Surrogate-model predictions

Calculations on P on the Si site adjacent to Ga on the C site in 4H-silicon carbide [#186] with ML-estimated HSE06 yield a binding energy ((Ga(C)-P(Si))^{0} from Ga(C)^{-} + P(Si)^{+}, positive = bound) of 1.26 eV.
With surrogate HSE06, we obtain for La on the Al site adjacent to Hf on the Al site in theta-aluminum oxide a binding energy (neutral pair from neutral constituents, positive = bound) of 0.35 eV.
Calculations on Ca on Ga's site next to P on O's site in β-Ga2O3 [C2/m] with surrogate HSE06 (remark: shallow levels aren't counted) yield a (2+/0) defect level above the top of the valence band of 2.44 eV.
Calculations on Si on the Ga site adjacent to Nb on the Ga site in wurtzite gallium(III) nitride [#186] with estimated HSE06 yield a binding energy ((Nb(Ga)-Si(Ga))^{2+} from Nb(Ga)^{+} + Si(Ga)^{+}, positive = bound) of -0.35 eV.
With ML-predicted HSE06, we obtain for Ti on the Hf site adjacent to Be on the Hf site in monoclinic hafnia [#14] (remark: shallow levels aren't counted) a (2-/3-) defect level above the top of the valence band of 4.26 eV.
With estimated HSE06, we obtain for a C interstitial adjacent to Mo on the W site in 2H-tungsten diselenide a binding energy (neutral pair from neutral constituents, positive = bound) of 0.19 eV.
Calculations on Ca on the Zn site adjacent to Al on the In site in IGZO [#10] (chemically ordered alloy) with ML-predicted HSE06 yield a binding energy ((Al(In)-Ca(Zn))^{+} from Al(In)^{+} + Ca(Zn)^{0}, positive = bound) of 0.26 eV.
With ML-estimated HSE06, we obtain for a Co interstitial adjacent to In on the Zr site in baddeleyite (zirconium dioxide) (remark: shallow levels aren't counted) a (3+/2+) defect level above the top of the valence band of 0.11 eV.
With estimated HSE06, we obtain for Be on Al's site next to Cl on As's site in zinc-blende AlAs [F-43m] a binding energy (neutral pair from neutral constituents, positive = bound) of 2.28 eV.
With ML-HSE06, we obtain for S interstitial migration in diamond-cubic carbon (charge state +2) a migration barrier of 2.51 eV.
With ML-HSE06, we obtain for Fe on the Zn site adjacent to Cl on the O site in B4 zinc(II) oxide a binding energy (EF = Ev + Eg/2, positive = bound) of -0.44 eV.
Calculations on S on the P site adjacent to Cl on the P site in zinc blende gallium(III) phosphide with surrogate HSE06 yield a binding energy ((Cl(P)-S(P))^{+} from Cl(P)^{0} + S(P)^{+}, positive = bound) of 0.32 eV.